Estimates, from a fitted model

ML-estimated bulk modulus B [GPa]:
MgCuF$_4$ = 82
NaCr$_4$BO$_8$ = 168
monoclinic palladium(IV) chloride (C2/c) = 15.4
MgCoSi$_2$O$_6$ = 131
Pb$_3$Se$_4$ = 36.5
Li4Mn2Cu3O9 = 104
ScAlIr = 148
Sr$_3$Hg$_2$Br$_3$F$_5$ = 43.9
Sm$_2$W$_2$O$_7$ = 169
GeAu$_4$C$_4$ = 84
cubic TiCr (Im-3m) = 138
LiSm$_3$EuSbP$_3$ = 63
CsI$_{0.18}$Br$_{2.82}$ = 9.8
Ti$_{0.2}$Fe$_{0.8}$ = 162
In$_2$Fe$_2$La$_2$O$_9$ = 155
orthorhombic CuSiMo (Pnma) = 192
CeMn₀.₉₄Ga₀.₀₆O₃ = 151
SnCBr$_2$ = 18.7
CoY$_2$O$_4$ = 150
Hg$_{0.8}$Mg$_{0.2}$S = 57
Ce$_{0.97}$Nd$_{0.03}$Ir$_2$ = 199
YIr$_4$Ga$_{12}$ = 129
NdFeAsO0.93F0.07 = 96
Cs2Ce(PO4)2 = 39.9